Estimated by a model fitted to DFT

P63/mmc Nb4AlC3(0001) on F-43m InSb(110) was studied in ML-predicted r2SCAN+rVV10 (remark: this method failed a lab check: work of separation), where its work of separation per unit area equals 2.33 J/m².